Rough figures, taken from calculations and perturbed at random.

Modelling an orthorhombic Ag2BaSnSe4(001)/tetragonal TeO2(100) stack with approximate r²SCAN+rVV10, one finds that the work of interfacial separation is about 0.26 J m-2.
The table lists the approximate r2SCAN ΔG_seg at grain boundaries for Li-doped Rh at 900 K as about -0.3 eV.
Evaluating the ΔG_seg at grain boundaries for Bi-doped Au at 750 K with approximate r2SCAN gives about -0.6 eV.
Approximate r²SCAN+rVV10 predicts the work of interfacial separation for a cubic CaTe(100)/t-ZrO2(001) stack to be about 0.41 J m-2.
Next is the complex formed by substitutional F on the O site and substitutional Zn on the Al site (F_{O}–Zn_{Al}) in α-alumina, where approximate HSE06 puts the (0/2−) transition level above the valence band at about 7.50 eV.
The approximate r²SCAN with HSE06 band edges functional places the Φ_Bn for TiB2 on InAlP2(001) (remark: this method failed a lab check: a barrier's change between two contacts on one III–V crystal; this method failed a lab check: a barrier's change between two nitrides or other such compounds on Si or Ge) at about 0.9 eV.
When an InAs0.625P0.375/InAs heterostructure, coherently strained to (001)-oriented InAs is treated with approximate HSE06 with spin–orbit coupling, the valence band offset of InAs0.625P0.375 with respect to InAs is -0.13 eV.
Approximate HSE06 E_bind for neutral defects (> 0 is attractive) for the complex formed by substitutional As on the N site and an interstitial H atom (As_{N}–H_{i}) in wurtzite gallium nitride (No. 186): 0.4 eV.
Density functional theory with approximate HSE06 puts the E_bind for F_{N}^{0} + Ge_{Ga}^{1+} ⇌ (F_{N}-Ge_{Ga})^{1+} (> 0 is attractive) for the complex formed by substitutional F on the N site and substitutional Ge on the Ga site (F_{N}–Ge_{Ga}) in hexagonal gallium nitride at about 0.98 eV.
The short answer is that the approximate PBE0 E_bind for As_{Si}^{1-} + C_{O}^{2-} ⇌ (As_{Si}-C_{O})^{3-} (> 0 is attractive) for the complex formed by substitutional As on the Si site and substitutional C on the O site (As_{Si}–C_{O}) in low quartz (silica) (remark: As_Si–C_O(-3) has rearranged away from the named sites; the host may rearrange around As_Si–C_O(-3); As_Si–C_O(-3) may not be converged; As_Si–C_O can rearrange into a lower defect) is about -0.93 eV.
With the approximate HSE06 functional, the E_bind for Fermi level at the valence band maximum (> 0 is attractive) for the complex formed by substitutional F on the S site and a S vacancy (F_{S}–V_{S}) in 2H-molybdenum disulfide (No. 194) (remark: F_S–v_S(+1) has its parts in two layers) works out to -0.02 eV.
Density functional theory with approximate r2SCAN puts the ΔG_seg at grain boundaries for Re-doped Co at 450 K at -0.48 eV.
Note that the approximate HSE06 (1+/0) donor level below the conduction band for the complex formed by substitutional Ca on the Ga site and substitutional In on the Ga site (Ca_{Ga}–In_{Ga}) in wurtzite gallium nitride (No. 186) is about 3.26 eV.
For the complex formed by substitutional S on the O site and an interstitial F atom (S_{O}–F_{i}) in low quartz (silica), the (0/1−) acceptor level above the valence band at the approximate r2SCAN level of theory is 2.60 eV.
As for Te_Ge or Te_Si at the Si0.75Ge0.25/Si(110) interface (impurity sheet density 1.19×10¹⁴ cm⁻²) (remark: the alloy is an ordered stand-in), the segregation energy from bulk Si with approximate HSE06 comes out at -0.04 eV.
[approximate r²SCAN+rVV10 with HSE06 band edges] The conduction band offset of CaI2 with respect to MoSi2N4 for a vertical CaI2/MoSi2N4 heterostructure of monolayers is 0.71 eV.
Approximate HSE06 predicts the (1+/0) donor level above the valence band for the complex formed by substitutional Al on the Zr site and substitutional La on the Hf site (Al_{Zr}–La_{Hf}) in ordered Hf0.5Zr0.5O2 (No. 7, ordered alloy) (remark: the host may rearrange around Al_Zr–La_Hf(+1); the host may rearrange around Al_Zr–La_Hf(0)) to be 0.7 eV.
Next is a substitutional aluminum impurity at the amorphous-Ti0.33Si0.67-on-Si contact (sample 4, atomic plane 1, Si site 3, first shell of 1 Ti and 3 Si), where approximate r²SCAN (Ansatz, on VASP's structure) puts the ΔΦ_Bn at about 0.2 eV.
